Note: every value here is a machine-learned estimate of the named method's result; none was calculated or measured. Some random noise has been added.

Our surrogate HSE06 estimate of the interstitial detachment energy (cost of moving the added interstitial far from the cluster, all species neutral) for one palladium atom in an interstitial position attached to the B3V cluster in Ge is 3.37 eV.
The surrogate HSE06 result for the Eb for neutral defects (energy cost of separating the pair) of an Ag–N defect pair (AgGe–NO) in rutile germania (P42/mnm) is about 1.11 eV.
Q: What is the surrogate r²SCAN relaxed separation work (lower of the values for leaving the impurity on the film or on the substrate) for Os(0001) on Nb2O5(111) with fluorine at 6.0 atoms per nm² where the two meet (remark: not checked against measurements)? A: about 1.08 J m-2.
We consider the Cr_i defect at the interface that Si(001) forms with Ca5Ge3 (remark: an idealized interface), for which the surrogate r²SCAN interface segregation energy (referenced to the dopant inside the semiconductor, negative if the best interface site attracts it) is about -0.96 eV.
The surrogate r²SCAN number for the interfacial segregation energy (energy at the preferred interface site, taking the semiconductor interior as zero) of CoSi on Si(111) with the arsenic-on-Si substitution at the interface (remark: an idealized interface) is -0.6 eV.
System: a complex of a substitutional Ti dopant and an interstitial Au atom in cubic diamond (C); functional: surrogate HSE06; E_b (neutral pair from neutral constituents, energy cost of separating the pair): about 2.23 eV.
Checked the surrogate HSE06 binding energy of the complex for neutral defects (positive = bound) for Na on Si's site next to interstitial Mo in diamond cubic Si (Fd-3m) and got 2.6 eV.
Result for the Ti2AlN/Si(110) interface with interstitial silver (remark: an idealized interface), surrogate r²SCAN level, segregation energy (dopant energy at the best interface site minus that inside the semiconductor): -2.7 eV.
Entry for the Cd/Si(001) interface with the zinc interstitial (remark: an idealized interface): surrogate r²SCAN interfacial segregation energy (energy at the preferred interface site, taking the semiconductor interior as zero) = -1.7 eV.
With surrogate HSE06, the E_bind for neutral pair from neutral constituents (energy cost of separating the pair) for B_i-Pt_Ge in α-Ge is about 2.47 eV.
The surrogate r2SCAN+rVV10 separation energy per unit area (after relaxation, impurity kept on the side that minimizes the energy) for the NiAl(110)/MoSi2(001) junction incorporating nitrogen at an areal density of 9.8 nm^-2 (remark: this method has passed no lab check, and failed one on pairs that react) is 2.4 J m-2.
The surrogate HSE06 binding energy (positive if they attract) (between neutral defects) for the La<sub>Si</sub>-C<sub>i</sub> associate in Si is 1.75 eV.
In this work, the E_bind (energy released on pairing) for neutral pair from neutral constituents for interstitial F next to interstitial Ta in rhombohedral LaAlO3 (R-3c) at the surrogate HSE06 level is about 4.41 eV.
In this work, the pairing energy (positive if bound) for neutral defects for a Bi–Se defect pair (Bi_P–Se_P) in zinc-blende InP (F-43m) at the surrogate HSE06 level is 0.4 eV.
The surrogate HSE06 value of the neutral complex binding energy for calcium on the Mo sublattice in the first coordination shell of gold on the Mo sublattice in monolayer MoS2 is about 1.30 eV.
For a system consisting of V3Si on Si(110) with arsenic substituting for Si at the interface (remark: an idealized interface), the surrogate r²SCAN segregation energy (minimum dopant energy over interface sites minus its energy within the semiconductor) is -0.57 eV.
Surrogate HSE06 | interstitial silver attached to a single Ge2V defect in diamond cubic silicon (Fd-3m) | interstitial trapping energy (energy before capture minus energy after, neutral charge states throughout) | 4.41 eV
